Machine-learning estimates, not calculations

Crystal	Space group	Case	Functional	Result
alpha-GaN	-	C_N-F_N associate	surrogate HSE	binding energy (isolated defects minus complex) for (C_N–F_N)[+1] formed from C_N[-1] + F_N[+2] 1.12 eV
monoclinic HfO2	P21/c	interstitial Be next to interstitial H	surrogate HSE	binding energy (isolated defects minus complex) for (Be_i–H_i)[+3] formed from Be_i[+2] + H_i[+1] -0.31 eV